Surrogate-model predictions for possibly hypothetical materials.

Q: What does ML-r2SCAN+rVV10 give for tetragonal TiAl(110) grown on cubic NaCl(100) (remark: this method failed a lab check)?
A: The ideal work of separation (W$_{sep}$) is 0.43 J m⁻².

Q: What does ML-DFT-r2SCAN give for the (10-12) surface of LaRuAgH2 [P63/mmc]?
A: The fluorine adsorption energy calculated with the r²SCAN functional is -2.08 eV.

Q: What does ML-DFT-r2SCAN give for amorphous Si65Sr25Y5La5 oxynitride with 6% N (remark: a learned potential made the glass)?
A: The estimated energy gap including band tails is 3.94 eV.

Q: What does ML-DFT-HSE06 give for CaCoRhO$_4$ [I$\bar{4}$2m]?
A: The electronic dielectric constant is 5.85.

Task: estimate the ML-r2SCAN with HSE06 band edges result for tungsten substituting for antimony (W$_{\mathrm{Sb}}$) in trirutile zinc antimonate (remark: further charges may be stable).
Answer: (+/0) charge transition level above the VBM 2.64 eV

Q: What does ML-r2SCAN+rVV10 with HSE06 band edges give for the cubic RbF(100)/cubic Ge(100) heterojunction, fit 2?
A: The valence-band offset (RbF minus Ge) is -5.13 eV.

Q: What does ML-r2SCAN+rVV10 with HSE06 band edges give for the orthorhombic Rh$_2$O$_3$(100)/orthorhombic Ag$_2$O$_3$(010) heterojunction?
A: The valence-band offset (Rh$_2$O$_3$ minus Ag$_2$O$_3$) is 0.38 eV.

Q: What does ML-r2SCAN+rVV10 give for amorphous Hf85Mg9Ge6 oxide (remark: a learned potential made the glass)?
A: The Young's modulus is 146 GPa.

Q: What does ML-r2SCAN+U, with HSE06's ε∞ give for Gd$_3$FeO$_6$ [Amm2]?
A: The ε(0) is 15.7.

Task: estimate the ML-r2SCAN with HSE06 band edges result for a vacant copper site (Va$_{\mathrm{Cu}}$) in AgCu$_3$O$_2$ [R$\bar{3}$m] (remark: further charges may be stable).
Answer: acceptor ionization energy (0/−) 0.19 eV

Task: estimate the ML-RPBE result for the (0 1 1) surface plane of Ca$_2$Ir$_2$In [C2/c].
Answer: RPBE ΔE$_{ads}$(*C) 1.95 eV

Task: estimate the ML-DFT-PBEsol result for La$_4$GaPd [F$\bar{4}$3m].
Answer: shear modulus G 15.8 GPa

Q: What does ML-DFT-r2SCAN give for Ti$_3$Ir$_4$Zn [Pmma]?
A: The shear modulus G is 94 GPa.

Task: estimate the ML-DFT-r2SCAN result for Li$_3$Ni$_7$P$_4$ [P$\bar{1}$].
Answer: estimated E$_{gap}$ 0.00 eV

Task: estimate the ML-DFT-HSE06 result for MgPbF$_6$ [Fm$\bar{3}$m].
Answer: estimated E$_{gap}$ 5.34 eV

Q: What does ML-DFT-HSE06 give for Li$_4$In$_3$ZrS$_8$ [R$\bar{3}$m]?
A: The estimated E$_{gap}$ is 0.00 eV.

Task: estimate the ML-r2SCAN+U result for Ni16O31 [Cm].
Answer: ΔH$_f$ -0.67 eV per atom

Q: What does ML-DFT-r2SCAN give for C$_{16}$H$_{22}$N$_8$O [C2]?
A: The electronic dielectric constant is 2.72.

Task: estimate the ML-DFT-HSE06 result for silicon substituting for gallium (Si$_{\mathrm{Ga}}$) in GaAlBN$_3$ [R3m] (remark: further charges may be stable).
Answer: (+/0) charge transition level above the VBM 4.45 eV

Q: What does ML-DFT-r2SCAN give for a neutral vacant oxygen site (Va$_{\mathrm{O}}$) in LiBiP$_2$O$_7$ [P2$_1$] (O-rich)?
A: The E$_f$ is 4.26 eV.

Task: estimate the ML-DD-r2SCANH result for gallium fluoride [Cmcm].
Answer: estimated E$_{gap}$ 11.13 eV

Task: estimate the ML-r2SCAN+rVV10 result for CaCu5-type ThIr$_5$(0001) grown on β-SiB$_3$(010) (remark: this method failed a lab check).
Answer: ideal work of separation (W$_{sep}$) 4.80 J m⁻²

Task: estimate the ML-r2SCAN with hybrid band edges result for amorphous Tm0.6Zr0.4O1.7 on 4H-SiC (remark: a learned potential made the glass; this method failed a lab check; 4f levels left out).
Answer: conduction-band offset (Tm$_{0.6}$Zr$_{0.4}$O$_{1.7}$ minus 4H-SiC) 0.32 eV

Q: What does ML-DFT-r2SCAN give for the (1 1 4) surface plane of FeIn$_3$P$_4$ [P$\bar{4}$m2]?
A: The ionisation energy is 5.20 eV.